Machine-learning estimates, not calculations

Formula & Space group & Case & Method & Result \\
\hline
β-gallium oxide & - & S$_\text{O}$–Se$_\text{O}$ & estimated HSE06 & pair binding energy (energy cost of separating the pair) for (S$_\text{O}$-Se$_\text{O}$)$^{0}$ from S$_\text{O}^{0}$ + Se$_\text{O}^{0}$ 0.06 eV \\
B4 zinc oxide & - & Al$_\text{Zn}$–As$_\text{O}$ & ML-HSE06 & pair binding energy (energy cost of separating the pair) for (Al$_\text{Zn}$-As$_\text{O}$)$^{0}$ from Al$_\text{Zn}^{+}$ + As$_\text{O}^{-}$ 0.71 eV \\
HfZrO$_{4}$ (HZO) & Pc, #7 & In$_\text{Hf}$–Sb$_\text{Hf}$, long-range-ordered alloy & ML-predicted HSE06 & pair binding energy (energy cost of separating the pair) for (In$_\text{Hf}$-Sb$_\text{Hf}$)$^{0}$ from In$_\text{Hf}^{-}$ + Sb$_\text{Hf}^{+}$ 0.26 eV \\
wurtzite gallium nitride & P6$_{3}$mc, #186 & S$_\text{N}$–W$_\text{Ga}$ & surrogate HSE06 & pair binding energy (energy cost of separating the pair) for (S$_\text{N}$-W$_\text{Ga}$)$^{2+}$ from S$_\text{N}^{+}$ + W$_\text{Ga}^{+}$ -0.35 eV \\
HfO$_{2}$ (hafnium oxide) & Pca2$_{1}$, #29 & Lu$_\text{Hf}$–Ni$_\text{i}$ & surrogate HSE06 & pair binding energy (energy cost of separating the pair) for (Lu$_\text{Hf}$-Ni$_\text{i}$)$^{3+}$ from Lu$_\text{Hf}^{-}$ + Ni$_\text{i}^{4+}$ 0.97 eV \\
α-Al2O3 & R-3c & Sn on Al's site next to a vacancy of O & ML-HSE06 & pair binding energy (energy cost of separating the pair) for (Sn$_\text{Al}$-V$_\text{O}$)$^{3+}$ from Sn$_\text{Al}^{+}$ + V$_\text{O}^{2+}$ -0.83 eV \\
CuAu-I ordered As$_{2}$GaIn & - & Y$_\text{In}$–Ni$_\text{i}$, long-range-ordered alloy & ML-HSE06 & pair binding energy (energy cost of separating the pair) for (Y$_\text{In}$-Ni$_\text{i}$)$^{2+}$ from Y$_\text{In}^{0}$ + Ni$_\text{i}^{2+}$ 0.09 eV \\
alpha-quartz GeO2 & P3121 & interstitial H next to interstitial vanadium (V, which isn't a vacancy) & surrogate HSE06 & pair binding energy (energy cost of separating the pair) for (H$_\text{i}$-vanadium$_\text{i}$)$^{3+}$ from H$_\text{i}^{+}$ + vanadium$_\text{i}^{2+}$ -1.09 eV \\
monoclinic zirconia & P2$_{1}$/c, #14 & Ba$_\text{Zr}$–Ga$_\text{Zr}$ & ML-predicted HSE06 & pair binding energy (energy cost of separating the pair) for (Ba$_\text{Zr}$-Ga$_\text{Zr}$)$^{0}$ from Ba$_\text{Zr}^{0}$ + Ga$_\text{Zr}^{0}$ 1.72 eV \\
diamond cubic Si & Fd-3m & interstitial F next to interstitial Si & ML-estimated HSE06 & pair binding energy (energy cost of separating the pair) for neutral pair from neutral constituents 2.1 eV \\
4H-silicon carbide & - & As$_\text{Si}$–K$_\text{i}$ & ML-estimated HSE06 & pair binding energy (energy cost of separating the pair) for E$_{F}$ at the CBM 0.27 eV \\
zinc blende GeSi & - & Al$_\text{Ge}$–V$_\text{Si}$, long-range-ordered alloy & ML-estimated HSE06 & pair binding energy (energy cost of separating the pair) for (Al$_\text{Ge}$-V$_\text{Si}$)$^{-}$ from Al$_\text{Ge}^{-}$ + V$_\text{Si}^{0}$ 0.74 eV \\